Neural-network predictions for real and hypothetical materials (not simulated directly)

Mo on V's site in AlV3O9 (C2/c) was studied in ML-r²SCAN with HSE06 band edges (remark: further charges may be stable), where its E(1+/0) - E_VBM equals 3.07 eV.